compound  symmetry  method  result
Ba5Ca6(3 0 1) surface  I4/mmm  an ML model of the study of adsorption in HSE06 (starting from r²SCAN's structures)  O adsorption energy (HSE06) -2.8 eV
Ba15Cu16O24Sr  Cm  ML-HSE06  predicted E_gap 3.3 eV